Machine-learning estimates, not calculations

surrogate r2SCAN+rVV10 predicts that the ditantalum silicide (101)/FeNi₃(100) interface has a work of separation of 4.71 J/m².
surrogate r2SCAN+rVV10 gives the TaIr₃(100)/HfMo₂(111) interface a work of separation of 6.18 J/m².
surrogate r2SCAN+rVV10 predicts that P-3m1 PtTe2(0001) on I4/mcm Fe2B(101) has a work of separation of 1.51 J/m².
surrogate r2SCAN+rVV10 gives the Ru₅Si₃(100)/dicobalt boride (211) interface a work of separation of 4.82 J/m².
surrogate r2SCAN+rVV10 gives the zirconium monotelluride (10-10)/CuAl(001) interface a work of separation of 1.13 J/m².
surrogate r2SCAN+rVV10 predicts that P63/mmc Ti2InN(0001) on P42/mnm RuO2(101) has a work of separation of 5.88 J/m².
surrogate r2SCAN+rVV10 gives P63/mmc Ti(10-10) on Pnma Co2Si(001) a work of separation of 4.96 J/m².
surrogate r2SCAN+rVV10 predicts that 6H SiC(0001)B on P-3m1 PtS2(0001) has a work of separation of 0.81 J/m².
surrogate r2SCAN+rVV10 predicts that P63/mmc Tm(10-10) on R-3 La4Ti3O12(10-14) (remark: this method failed a lab check: work of separation) has a work of separation of 2.61 J/m².
surrogate r2SCAN+rVV10 predicts that the strontium(10-10)/Cu₃Sn(021) interface has a work of separation of 1.85 J/m².
surrogate r2SCAN+rVV10 gives the Pt₃Ge₂(001)/copper germanium telluride (101) interface a work of separation of 1.1 J/m².
surrogate r2SCAN+rVV10 gives the diiridium phosphide (100)/tetraindium triselenide (010) interface (remark: this method failed a lab check: work of separation) a work of separation of 1.26 J/m².